Read every value below as a machine-learned estimate of what the stated method would give, not as a calculation or measurement. Some random noise has been added.

System: one N atom in place of a host C atom as a nearest neighbour of Au occupying one Si site in 3C-SiC (remark: all defects neutral); functional: ML-estimated HSE06; defect-defect binding energy: 2.4 eV.
If ML-estimated HSE06 is used for one Al atom in place of a host W atom and the Ti-on-W substitution in adjacent positions in the monolayer WSe2 lattice, the resulting binding energy (neutral pair relative to its separate neutral parts, positive if bound) is about 1.2 eV.
Q: What is the ML-estimated r2SCAN+rVV10 separation energy per unit area (after relaxation, impurity kept on the side that minimizes the energy) for the In(101)/Co2Si-type Ni2Si(210) junction incorporating 1.25 ML of N (remark: this method has passed no lab check, and failed one on pairs that react)? A: 0.9 J/m2.
For B substituting for Ti in the first coordination shell of the Zn_i defect in anatase TiO2, ML-estimated HSE06 gives the pair dissociation energy (energy needed to split the neutral pair into isolated neutral defects) as 3.9 eV.
Using ML-estimated r2SCAN, we find that the interface segregation energy for Sb occupying one Si site at the Si(111) face beneath a layer of Zr (remark: an idealized interface) is about -1.0 eV.
The table lists the ML-estimated r2SCAN interfacial segregation energy for an extra S atom between lattice sites at an interface site in the Pt5Ga3/Si(001) stack (remark: an idealized interface) as about -2.05 eV.
For a system consisting of S occupying one Si site at the junction of LaGe and SiGe(001) (remark: an idealized interface), the ML-estimated r2SCAN interfacial dopant segregation energy is -1.95 eV.
In the ML-estimated r2SCAN description of Nb(110)/BaO-ended BaTiO3(001) (cubic perovskite structure) with O at 2.1 atoms per nm² between film and substrate (remark: not checked against measurements), the relaxed work of adhesion is 0.63 J/m².
System: Sb(0001) on Ta-ended ε-Fe2N-type Ta2N(10-11) with a sheet density of 1.3e15 N atoms per cm² trapped beneath the film (remark: this method has passed no lab check, and failed one on pairs that react); functional: ML-estimated r2SCAN+rVV10; relaxed separation work (lower of the values for leaving the impurity on the film or on the substrate): 0.44 J/m².
Using ML-estimated HSE06, we find that the pairwise binding energy for the nearest-neighbour pair of Au on a host lattice site and Zn at a site normally held by Ge in Ge (remark: all defects neutral) is 0.60 eV.
In this work, the segregation energy (energy change on moving the dopant from inside the semiconductor to its most stable interface site) for one Pd atom in an interstitial position at the V3Ge (relaxed from COD 1538974)/Si(110) interface (remark: an idealized interface) at the ML-estimated r2SCAN level is -1.99 eV.
The ML-estimated r2SCAN result for the interfacial segregation energy of the Sb_Si substitutional defect at the boundary between Si(110) and a film of TaB (remark: an idealized interface) is about -1.1 eV.
The ML-estimated HSE06 neutral complex binding energy for the nearest-neighbour configuration of S substituting for N and the O_N substitutional defect in BN (P63/mmc) is 1.9 eV.
Turning to a single Ga atom replacing Si at the interface between CoSi2 and Si(110) (remark: an idealized interface), the ML-estimated r2SCAN interface segregation energy amounts to -0.81 eV.
With exchange and correlation described by ML-estimated r2SCAN, the energy of segregation (dopant at the optimal interface site minus dopant in the semiconductor) for one Ti atom in an interstitial position in the interfacial region of amorphous Al0.6Si0.4O1.7/Si(001) (remark: an idealized interface; a learned potential made the glass) is about 0.1 eV.
According to ML-estimated HSE06, the incremental binding energy (separate cluster and interstitial minus the combined complex, all neutral) for an interstitial Cu atom bound to the vacancy-dopant cluster Sb2V in silicon equals about 3.3 eV.
Based on ML-estimated r2SCAN+rVV10, the work of separation (relaxed separated slabs minus the joined interface, per unit area, with the impurity on its preferred side) for the Pt(001)/scheelite-type SrMoO4(112) stack with 7.4e14 atoms/cm² of Mg between the layers (remark: this method failed a lab check: a work of adhesion's change between two substrates) is estimated at 1.30 J/m².
